* amorphous Se0.56In0.21Sb0.15S0.08: ML-r2SCAN (remark: a learned potential made the glass) static relative permittivity 23
* amorphous Ti0.61Zr0.21Si0.18Ox: ML-r2SCAN (remark: a learned potential made the glass) static relative permittivity 20
* amorphous Sn9Ge91: ML-r2SCAN (remark: a learned potential made the glass) static relative permittivity 26
* amorphous silicon-boron-nitrogen-hydrogen (42 at.% Si, 4 at.% B, 10 at.% N and 44 at.% H, 1.886 g/cc): ML-r2SCAN (remark: a learned potential made the glass) static relative permittivity 9
* amorphous Hf72Ba22Ni6 oxynitride with 50% N: ML-r2SCAN (remark: a learned potential made the glass) static relative permittivity 20
* amorphous InSnGaOx (In:Sn:Ga = 42:32:26): ML-r2SCAN (remark: a learned potential made the glass) static relative permittivity 15
* amorphous Hf48La42Al10 oxide: ML-r2SCAN (remark: a learned potential made the glass) static relative permittivity 21
* amorphous Zr0.87Mg0.13O1.87: ML-r2SCAN (remark: a learned potential made the glass) static relative permittivity 23
* amorphous Te27As5Se68: ML-r2SCAN (remark: a learned potential made the glass) static relative permittivity 17
* amorphous Al46Ti28Zr19Nb7 oxide: ML-r2SCAN (remark: a learned potential made the glass) static relative permittivity 17
* amorphous Sn64Ge36 oxide: ML-r2SCAN (remark: a learned potential made the glass) static relative permittivity 12
* amorphous Nb40Bi26La18Si16 oxide: ML-r2SCAN (remark: a learned potential made the glass) static relative permittivity 21
* amorphous Te63Ti37 oxide: ML-r2SCAN (remark: a learned potential made the glass) static relative permittivity 24
* amorphous Ge0.42S0.36Sb0.22: ML-r2SCAN (remark: a learned potential made the glass) static relative permittivity 23
* amorphous Ti0.7Sc0.3O1.85: ML-r2SCAN (remark: a learned potential made the glass) static relative permittivity 28
* amorphous Si0.57B0.32P0.11O1.9: ML-r2SCAN (remark: a learned potential made the glass) static relative permittivity 3.8
* amorphous Hf44Si38Al18 oxide: ML-r2SCAN (remark: a learned potential made the glass) static relative permittivity 10
* amorphous Pb0.58Hf0.42O1.42: ML-r2SCAN (remark: a learned potential made the glass) static relative permittivity 21
* amorphous In0.41Ga0.39Zr0.2O1.6: ML-r2SCAN (remark: a learned potential made the glass) static relative permittivity 16
* amorphous aluminum silicon boron oxynitride (Si/(Al+Si+B) = 0.32, B/(Al+Si+B) = 0.19, N/(N+O) = 0.61): ML-r2SCAN (remark: a learned potential made the glass) static relative permittivity 8
* amorphous Zn0.49In0.43Si0.08O1.29: ML-r2SCAN (remark: a learned potential made the glass) static relative permittivity 14
* amorphous Ti0.81Zr0.19Ox: ML-r2SCAN (remark: a learned potential made the glass) static relative permittivity 30
* amorphous Ge0.49Nb0.27Ti0.24O2.13: ML-r2SCAN (remark: a learned potential made the glass) static relative permittivity 12
* amorphous zirconium magnesium oxynitride (Mg/(Zr+Mg) = 0.34, N/(N+O) = 0.29): ML-r2SCAN (remark: a learned potential made the glass) static relative permittivity 23